compound & symmetry & functional & result \\
\hline
LaPuS3 & Pnma & ML-r2SCAN meta-GGA & effective mass of a hole (m*h) 3.7 m0 \\
Al3HgTe3PSe & R3m & ML-HSE06 with spin-orbit coupling where it matters, averaged at 300 K, over all directions & average hole effective mass (HSE06) 0.55 m0 \\
K2MgCaBi2 & P-4m2 & ML-r2SCAN+rVV10 & effective mass of a hole (m*h) 1.49 m0 \\
C10H10N4OS & P-1 & ML-r2SCAN, averaged at 300 K, over all directions & average hole effective mass 8.0 m0 \\
Ca3Ga2TiO8 & P2_1 & ML-r2SCAN meta-GGA & effective mass of a hole (m*h) 4.0 m0 \\
Sr3MgMo3O11 & P2_1/c & ML-r2SCAN+U & effective mass of a hole (m*h) 3.05 m0 \\
arsenic pentoxide & P2_1/m & ML-r2SCAN+rVV10 & effective mass of a hole (m*h) 4.0 m0 \\
Rb2LiBiCl6 & Fm-3m & ML-r2SCAN+rVV10 & effective mass of a hole (m*h) 1.61 m0 \\
CsFeSb & F-43m & ML-r2SCAN meta-GGA & effective mass of a hole (m*h) 1.99 m0 \\
ordered KSn0.5Ge0.5P & P3m1 & ML-r2SCAN+rVV10 & effective mass of a hole (m*h) 0.53 m0 \\
Mg3MnSe4 & I-42m & ML-r2SCAN meta-GGA & effective mass of a hole (m*h) 2.19 m0 \\
Li2PbPuBr8 & P-1 & ML-r2SCAN+rVV10 & effective mass of a hole (m*h) 1.88 m0 \\
Yb2TiO5 & Pnma & ML-r2SCAN meta-GGA & effective mass of a hole (m*h) 6.8 m0 \\
Rb4NaCd6AgF24 & P-1 & ML-r2SCAN+U & effective mass of a hole (m*h) 6.2 m0 \\
ordered RbLaMnTe0.75S2.25 & C222 & ML-r2SCAN+rVV10 & effective mass of a hole (m*h) 3.18 m0 \\
Li3GdP2 & P-3m1 & ML-r2SCAN+rVV10 & effective mass of a hole (m*h) 0.41 m0 \\
PbMg2O4 & P4_122 & ML-r2SCAN meta-GGA & effective mass of a hole (m*h) 4.2 m0 \\
SrPH & P2_1/m & ML-r2SCAN meta-GGA & effective mass of a hole (m*h) 0.53 m0 \\
K2ZrSi3O9 & P2_1/c & ML-r2SCAN meta-GGA & effective mass of a hole (m*h) 8.3 m0 \\
RaSrMn2Si4O12 & P2_1 & ML-r2SCAN+U+rVV10 & effective mass of a hole (m*h) 20.7 m0 \\
K2SnAs2S6 & P-3 & ML-r2SCAN+rVV10 & effective mass of a hole (m*h) 1.98 m0 \\
CaTl2O4 & I4_1/amd & ML-r2SCAN+U & effective mass of a hole (m*h) 2.58 m0 \\
C8H6BrN & P-1 & ML-r2SCAN+rVV10 & effective mass of a hole (m*h) 5.8 m0 \\
Mg2CaCrN4 & Pmmn & ML-r2SCAN meta-GGA & effective mass of a hole (m*h) 1.34 m0 \\